Estimates for ideal, clean interfaces

Q: What does ML-estimated r²SCAN+rVV10 give for Fm-3m Rb2S(110) on Pnma CaSnO3(001)?
A: The work of separation is 0.91 J/m².